ML estimates (not simulated directly).

With ML-r2SCAN+U, we obtain for CuNiSi2O6 [C2/c] a separation between the lowest conduction band and the next one of the same spin of 0.0 eV. Calculations on double perovskite Sr2NiUO6 with ML-r2SCAN+U yield a separation between the lowest conduction band and the next one of the same spin of 0.0 eV. Calculations on CuAl2F6 [C2] with ML-r2SCAN+U+rVV10 yield a separation between the lowest conduction band and the next one of the same spin of 2.4 eV. With ML-r²SCAN, we obtain for Ba5ZrCuWO11 [I4/mmm] a separation between the lowest conduction band and the next one of the same spin of 1.5 eV. Calculations on CrTi3Sr2(PS4)6 [R3] with ML-r2SCAN+U yield a separation between the lowest conduction band and the next one of the same spin of 0.0 eV. With ML-r2SCAN+U+rVV10, we obtain for Ni(SbF6)2 [Cmce] a separation between the lowest conduction band and the next one of the same spin of 0.3 eV. Calculations on copper(II) gallate [Cm] with ML-r2SCAN+U yield a separation between the lowest conduction band and the next one of the same spin of 0.1 eV. With ML-r²SCAN, we obtain for K2Hg2IrO6 [C2/m] a separation between the lowest conduction band and the next one of the same spin of 0.1 eV.